Approximate values from a learned model:

orthorhombic Zr$_{3}$Zn$_{2}$Si$_{3}$ in No. 63, (010) surface plane | ML-RPBE | adsorption energy of N by RPBE -0.7 eV
trigonal Si$_{6}$Mo$_{3}$WO$_{24}$ in No. 154 | ML-DFT-r2SCAN | electronic permittivity 3.2
Mo in Im-3m, dilute Co solute | ML-DFT-r2SCAN | heat of solution from its element 0.9 eV
orthorhombic SbO(PO$_{4}$) in No. 19, vacancy on the oxygen sublattice (V$_{\mathrm{O}}$) | ML-r2SCAN with HSE06 band edges (remark: further charges may be stable) | transition level above valence band (0/-1) 4.1 eV
orthorhombic Y(CO$_{3}$)(OH) in No. 19, vacancy on the carbon sublattice (V$_{\mathrm{C}}$), in the growth that favours it most | ML-r2SCAN with HSE06 band edges (remark: further charges may be stable) | formation energy with Fermi level in mid gap 3.1 eV
ReAl gate electrode on a-Al$_{2}$O$_{3}$ | ML-DFT-r2SCAN (remark: a learned potential made the glass; this method failed a lab check) | effective work function 3.8 eV
Ia$\bar{3}$ Gd$_{2}$O$_{3}$(110)/I4/mmm K$_{2}$HgO$_{2}$(001) heterointerface | ML-r2SCAN+rVV10 with HSE06 band edges (remark: 4f levels left out) | valence offset (film less substrate) 0.2 eV
VB2 on AlGaN2(0001) | ML-DFT-r2SCAN | interface energy 1.6 J/m²